At the ML-r2SCAN+rVV10 level, Br4 Cr1 Li1 (P2/c, No. 13) shows an effective hole mass of 2.6 m₀. According to an ML model of a dielectric-dependent hybrid + spin-orbit coupling, a CaSnO3/BaHfxGe1−xO3 (x = 0.25) heterostructure, coherently strained to (001)-oriented K0.5Ag0.5TaO3 (remark: this method failed a lab check) has a valence band offset of CaSnO3 with respect to BaHf0.25Ge0.75O3 of -0.8 eV. At the ML-r2SCAN with HSE06 band edges level, ErGa2 on a Cd2SeTe (001) substrate (remark: this method failed a lab check; 4f levels left out) shows an n-SBH of -0.2 eV. At the ML-r2SCAN+rVV10 with HSE06 band edges level, the HfO2 (210) (polar orthorhombic hafnia structure)–CuAu (101) interface shows an n-SBH of 3.0 eV. At the ML-r2SCAN meta-GGA level, a TlV gate on amorphous HfO2, with 7 O/nm² at the interface (remark: a learned potential made the glass; this method failed a lab check) shows an effective work function of 4.5 eV. According to ML-r2SCAN+rVV10, Rb2AuBi (Cmcm) has an effective hole mass of 2.0 m₀. According to ML-r2SCAN meta-GGA, Cu1 In1 N8 Nb2 (C2/c, No. 15) has a high-frequency dielectric constant ε∞ of 12. According to ML-r2SCAN+rVV10, As4 S1 Sb12 Se20 Te3 (P-1, No. 2) has an E_form of -0.2 eV per atom. According to ML-HSE06 + spin-orbit coupling, an InxAl1−xAs (x = 0.375)/AlxGa1−xSb (x = 0.0625) heterostructure, coherently strained to (110)-oriented InAs0.6875P0.3125 (remark: this method failed a lab check) has a valence band offset of In0.375Al0.625As with respect to Al0.0625Ga0.9375Sb of -0.9 eV. At the ML-HSE06 + spin-orbit coupling level, Al0.5Ga0.5As/In0.25Ga0.75P on GaAs(001) (remark: this method failed a lab check) shows a valence band offset of Al0.5Ga0.5As with respect to In0.25Ga0.75P of 0.1 eV. According to ML-r2SCAN meta-GGA, ScP on a 4H-SiC (000-1) substrate has an interfacial energy γ of 2.1 J m⁻². According to ML-r2SCAN+rVV10, Tl2SnO3 (C2/m) (remark: without LO-TO splitting) has a highest optical phonon frequency at Γ of 564 1/cm. At the ML-r2SCAN meta-GGA level, Al3 Ba1 Ga3 Sn2 (P-62m, No. 189) shows a B0 of 50 GPa. At the ML-r2SCAN+rVV10 level, the Ni (111)/ML PdS2 junction shows an unrelaxed work of separation W_sep of 2.0 J m⁻². At the ML-r2SCAN+rVV10 level, amorphous Al–Ba–Nb–Ta–O (19.5 at.% Al, 7.9 at.% Ba, 6 at.% Nb, 4.1 at.% Ta and 62.5 at.% O) (remark: a learned potential made the glass) shows an energy of formation of -3.2 eV per atom. According to ML-r2SCAN meta-GGA, amorphous InSnSe (atomic ratio In:Sn:Se = 20:9:71) (remark: a learned potential made the glass) has a static relative permittivity εr of 17. According to ML-r2SCAN+rVV10, amorphous TaH (atomic ratio Ta:H = 96:4, mass density 2.857 g cm⁻³) (remark: a learned potential made the glass) has a modulus of elasticity of 206 GPa. At the ML-r2SCAN meta-GGA level, Ga3 Hg2 Mg4 O15 Y3 (P-3, No. 147) shows an average linear thermal expansion coefficient at 300 K of 8 ×10⁻⁶ K⁻¹. According to ML-r2SCAN+rVV10, amorphous TaLiSe (atomic ratio Ta:Li:Se = 53:37:10) (remark: a learned potential made the glass) has a mass density of 9.7 g/cc. According to ML-r2SCAN meta-GGA, CaFe2As2 (I4/mmm) has a resistivity ρ at 300 K of 73 μΩ·cm. According to ML-r2SCAN+rVV10, Pd4S (110) covered by Zr (0001) (remark: this method failed a lab check) has a work of separation of 4.9 J m⁻². At the ML-HSE06 hybrid DFT level, the Ca2 O5 Sb2(201) surface (P21/m, No. 11) (from the bulk band edges) shows an ionization potential (IP) of 5.4 eV. At the ML-r2SCAN meta-GGA level, Ga2 Ge1 Mg1 O6 (P-1, No. 2) shows a high-frequency dielectric constant ε∞ of 3.4. At the ML-r2SCAN meta-GGA level, C1 In2 N1 Zr4 (P-3m1, No. 164) shows an E_form of -1.0 eV per atom.